Machine-learning estimates, not calculations

When P on In's site next to Zn on In's site in bixbyite In2O3 (Ia-3) is calculated with ML-HSE06, the binding energy E_b for P_In (q = +2) + Zn_In (q = -1) -> (P_In-Zn_In) (q = +1) (> 0 is attractive) is 1.11 eV. When niobium hopping between interstitial positions in 3C-silicon carbide (q = +1) is calculated with surrogate r2SCAN, the migration barrier is 1.68 eV. We ran ML-HSE06 on a cobalt interstitial paired with a zinc vacancy (Co_i–V_Zn) in zinc blende ZnS (remark: shallow levels aren't counted) and found that its ε(+1/0) − E_v is 0.38 eV. When a nitrogen-for-oxygen substitution paired with an aluminum-for-silicon substitution (N_O–Al_Si) in α-quartz silicon dioxide is calculated with ML-HSE06, the binding energy E_b for E_F at the CBM (> 0 is attractive) is -1.78 eV. We ran ML-estimated HSE06 on an indium-for-silicon substitution paired with a gallium-for-silicon substitution (In_Si–Ga_Si) in beta-silicon nitride (P63/m, #176) and found that its binding energy E_b for E_F at the VBM (> 0 is attractive) is 0.34 eV. When a copper interstitial paired with tellurium on a lattice site (Cu_i–Te_Ge) in germanium is calculated with surrogate HSE06, the binding energy E_b for Te_Ge (q = +2) + Cu_i (q = +1) + 2 e⁻ -> (Te_Ge-Cu_i) (q = +1) (> 0 is attractive) is 0.01 eV. When diffusion of the Sr_Si-V_Si complex in fluorite-type nickel disilicide is calculated with estimated r2SCAN, the migration barrier is 1.97 eV. When a vanadium interstitial paired with a zinc-for-titanium substitution in rutile titania is calculated with ML-estimated HSE06, the binding energy E_b for Zn_Ti (q = +1) + vanadium_i (q = +3) -> (Zn_Ti-vanadium_i) (q = +4) (> 0 is attractive) is 0.5 eV. When a silicon-for-aluminum substitution paired with a nitrogen-for-arsenic substitution (Si_Al–N_As) in aluminum arsenide is calculated with surrogate HSE06, the binding energy E_b for N_As (q = 0) + Si_Al (q = +1) + 2 e⁻ -> (N_As-Si_Al) (q = -1) (> 0 is attractive) is 0.51 eV. When the arsenic self-interstitial paired with a tin-for-gallium substitution (As_i–Sn_Ga) in gallium(III) arsenide is calculated with ML-predicted HSE06, the binding energy E_b for Sn_Ga (q = +1) + As_i (q = +1) -> (Sn_Ga-As_i) (q = +2) (> 0 is attractive) is -0.35 eV. When a nitrogen interstitial paired with tellurium on a lattice site (N_i–Te_C) in cubic diamond (carbon) is calculated with ML-predicted HSE06, the binding energy E_b for E_F at the CBM (> 0 is attractive) is 1.52 eV. We ran estimated HSE06 on a sodium interstitial paired with an iron interstitial (Na_i–Fe_i) in hafnium dioxide (Pca21, #29) (remark: shallow levels aren't counted) and found that its ε(-1/-3) − E_v is 5.84 eV. When chromium hopping between interstitial positions in fluorite-type calcium fluoride (q = +1) is calculated with estimated HSE06, the migration barrier is 1.71 eV. We ran ML-predicted HSE06 on a lanthanum-for-aluminum substitution paired with an iron-for-aluminum substitution (La_Al–Fe_Al) in sapphire (aluminium oxide) and found that its binding energy E_b for neutral pair from neutral constituents (> 0 is attractive) is 0.31 eV. When Sc on Zn's site next to Si on Zn's site in wurtzite ZnO (P63mc) is calculated with surrogate HSE06, the binding energy E_b for Sc_Zn (q = +1) + Si_Zn (q = +2) -> (Sc_Zn-Si_Zn) (q = +3) (> 0 is attractive) is -0.92 eV. We ran estimated r2SCAN on Mn migration by the interstitial mechanism in GeO2 (P42/mnm) (rutile, charge +1) and found that its migration barrier is 0.7 eV. We ran ML-HSE06 on a manganese interstitial paired with palladium on a lattice site (Mn_i–Pd_Si) in silicon and found that its binding energy E_b for Pd_Si (q = 0) + Mn_i (q = +2) -> (Pd_Si-Mn_i) (q = +2) (> 0 is attractive) is 0.93 eV. When a sulfur-for-oxygen substitution paired with an indium-for-lanthanum substitution (S_O–In_La) in A-type lanthanum(III) oxide is calculated with ML-estimated HSE06, the binding energy E_b for In_La (q = -2) + S_O (q = 0) -> (In_La-S_O) (q = -2) (> 0 is attractive) is 0.85 eV. When an iron interstitial paired with an iron interstitial (Fe_i–Fe_i) in 2H-tungsten disulphide is calculated with ML-predicted HSE06 (remark: shallow levels aren't counted), the E_c − ε(+1/0) is 0.25 eV. When a nitrogen interstitial paired with a niobium-for-yttrium substitution (N_i–Nb_Y) in cubic yttrium(III) oxide (Ia-3, #206) is calculated with surrogate HSE06, the binding energy E_b for Nb_Y (q = +1) + N_i (q = -1) -> (Nb_Y-N_i) (q = 0) (> 0 is attractive) is 1.63 eV. When a magnesium-for-hafnium substitution paired with a calcium-for-zirconium substitution (Mg_Hf–Ca_Zr) in HZO (Pc, #7) (long-range-ordered alloy) is calculated with ML-predicted HSE06, the binding energy E_b for Ca_Zr (q = 0) + Mg_Hf (q = 0) -> (Ca_Zr-Mg_Hf) (q = 0) (> 0 is attractive) is 1.34 eV. We ran ML-HSE06 on a potassium interstitial paired with a rhenium-for-gallium substitution (K_i–Re_Ga) in IGZO (P2/m, #10) (long-range-ordered alloy) and found that its binding energy E_b for E_F at the VBM (> 0 is attractive) is -2.31 eV. When selenium hopping between interstitial positions in aluminum nitride (q = -2) is calculated with ML-estimated HSE06, the migration barrier is 1.39 eV. We ran surrogate HSE06 on sulfur hopping between interstitial positions in tetragonal zirconium oxide (q = -2) and found that its migration barrier is 1.22 eV. We ran ML-HSE06 on a tungsten-for-cadmium substitution paired with a germanium-for-cadmium substitution (W_Cd–Ge_Cd) in cadmium telluride and found that its binding energy E_b for neutral pair from neutral constituents (> 0 is attractive) is 0.25 eV. We ran surrogate HSE06 on an indium-for-silicon substitution paired with an aluminum-for-hafnium substitution (In_Si–Al_Hf) in hafnium orthosilicate (I41/amd, #141) (remark: shallow levels aren't counted) and found that its ε(0/-1) − E_v is 1.17 eV. We ran estimated HSE06 on palladium hopping between interstitial positions in rhombohedral yttrium oxyfluoride (q = 0) and found that its migration barrier is 1.22 eV. When a phosphorus-for-germanium substitution paired with an arsenic-for-germanium substitution (P_Ge–As_Ge) in zinc blende SiGe (long-range-ordered alloy) is calculated with estimated HSE06, the binding energy E_b for neutral pair from neutral constituents (> 0 is attractive) is 0.02 eV. When a strontium-for-gallium substitution paired with a nitrogen-for-oxygen substitution (Sr_Ga–N_O) in beta-gallia is calculated with surrogate HSE06, the binding energy E_b for N_O (q = +2) + Sr_Ga (q = -1) -> (N_O-Sr_Ga) (q = +1) (> 0 is attractive) is 1.19 eV. When Be on La's site next to S on O's site in rhombohedral LaAlO3 (R-3c) is calculated with estimated HSE06, the binding energy E_b for Be_La (q = +1) + S_O (q = +4) -> (Be_La-S_O) (q = +5) (> 0 is attractive) is 3.86 eV. When a vanadium interstitial paired with an iron-for-indium substitution in CuAu-type InGaAs2 (long-range-ordered alloy) is calculated with ML-predicted HSE06 (remark: shallow levels aren't counted), the ε(+2/+1) − E_v is 0.36 eV. We ran estimated HSE06 on a sulfur vacancy paired with a lanthanum-for-molybdenum substitution (V_S–La_Mo) in 2H-molybdenum(IV) sulfide (P63/mmc, #194) and found that its binding energy E_b for E_F at the CBM (> 0 is attractive) is 0.24 eV.